# A fitted model's guesses for real and hypothetical materials

According to ML-r2SCAN+rVV10, a-Al0.38Lu0.28Ti0.25Ca0.09O1.58 (remark: a learned potential made the glass) has a modulus of elasticity in tension of 119 GPa.
At the ML-r2SCAN+rVV10 level, a-Te0.52Bi0.22Al0.15W0.11O1.93 (remark: a learned potential made the glass) shows a modulus of elasticity in tension of 47.1 GPa.
At the ML-r2SCAN+rVV10 level, a-Hf0.81Ta0.13Al0.06Ox (remark: a learned potential made the glass) shows a modulus of elasticity in tension of 145 GPa.
At the ML-r2SCAN+rVV10 level, amorphous Zn54Y46 oxide (remark: a learned potential made the glass) shows a modulus of elasticity in tension of 98 GPa.
At the ML-DFT (r2SCAN) level, amorphous Ta96B4 (remark: a learned potential made the glass; the modulus is about 15% above a fully relaxed glass's) shows a modulus of elasticity in tension of 143 GPa.
According to ML-r2SCAN+rVV10, a-Se0.45Sb0.22Te0.2S0.13 (remark: a learned potential made the glass) has a modulus of elasticity in tension of 18.6 GPa.
At the ML-r2SCAN+rVV10 level, a-Pb0.75S0.19Si0.06 (remark: a learned potential made the glass) shows a modulus of elasticity in tension of 26.6 GPa.
According to ML-r2SCAN+rVV10, amorphous Zr84Fe16 oxide (remark: a learned potential made the glass) has a modulus of elasticity in tension of 134 GPa.